Q: What does ML-r2SCAN with HSE06's shift give for amorphous Ga88Al8Hf4 oxide (remark: a learned potential made the glass; this method failed a lab check)?
A: The estimated Tauc gap is 3.58 eV.